Values estimated by a neural network:

According to ML-r2SCAN+rVV10, Pb(111) bonded to CuAlO2(01−12) (delafossite structure) (remark: this method failed a lab check) has an equilibrium wetting angle θ_eq of 79 degrees.

According to ML-r2SCAN+U, SrWMoS6 (P312) has a logarithmic volume derivative of the magnetic moment of 0.41.

According to ML-r2SCAN, SiNiAsIrRh4 (Cmmm) has a mean atomic volume of 13.4 Å³ per atom.

According to ML-r2SCAN, Ga3Cu3Sb4 (I-43d) has a position of the strongest infrared absorption band of 156 cm⁻¹.

According to ML-r2SCAN, CaNbVIr2 (I-4m2) has a lowest bulk plasmon energy of 13.1 eV.

According to ML-r2SCAN, MnNb3S6 (P6322) has a vibrational free energy at 50 K of 46.7 meV/atom.

According to ML-r2SCAN+U, CaCuNiF7 (C2) has an energy separation to the next conduction band of the same spin of 0.05 eV.

At the ML-r2SCAN+rVV10 level, ScB3Se6 (P-6c2) shows an estimated smallest direct gap of 1.49 eV.

At the ML-r2SCAN level, K6TeO6 (R-3) (T = 300 K) shows a four-phonon percentage of the total scattering rate of heat-carrying phonons of 10.2.

According to ML-r2SCAN, Pd3PtCu (P-1) has a √⟨v_F²⟩ of 2.45 ×10⁵ m/s.

According to ML-r2SCAN, CaNiGa6 (P4/mmm) has a shear-wave speed c_s of 2.46 km/s.

At the ML-r2SCAN+U level, Sr2LaMn2O7 (I4/mmm) shows an unscreened Drude plasma energy of 2.53 eV.

According to ML-r2SCAN, LaY5CrGe2Se10 (Pbam) has a characteristic Debye temperature Θ of 290 K.

At the ML-r2SCAN level, Rb4V2O7 (P-3m1) shows a hole eff. mass (ab plane) of 6.0 m_0.

At the ML-r2SCAN level, Sc5Ir2C3 (R-3m) shows a lowest bulk plasmon energy of 12.3 eV.

According to ML-r2SCAN, Sr2MgWO6 (I4/m) has an electronic band gap at the r2SCAN level without SOC of 3.46 eV.

At the ML-r2SCAN level, Pd4RhTe (Pnma) shows a density of states at the Fermi level of 0.69 per eV per atom.

According to ML-r2SCAN+U+rVV10, CuTi2O5 (P63/mmc) has a FM stabilisation energy against the most favourable competing order of -5 meV per magnetic atom.

According to ML-r2SCAN shifted to the HSE06 gap, AcMg2NbN4 (Pmn21) has a lowest photon energy with direct absorption coefficient α_dir ≥ 10 μm⁻¹ of 4.17 eV.

According to ML-r2SCAN+rVV10 and r2SCAN, ZnInAlTe3S (P1) has a highest thickness-shear piezoelectric coupling K² of 1.1 %.

At the ML-r2SCAN level, AgYSe2 (R-3m) shows a vibrational free energy at 200 K of -16.4 meV/atom.

At the ML-r2SCAN+rVV10 level, TiNbTe6 (P63/mmc) shows an imaginary part of the dielectric constant due to interband transitions at 1.5 eV of 14.6.

At the ML-r2SCAN shifted to the HSE06 gap level, TlPb2O2 (Imma) shows a refractive index in the long-wavelength limit of 2.82.

At the ML-r2SCAN+rVV10 level, ZnTe3 (P21/m) shows a Young's modulus E of 37.8 GPa.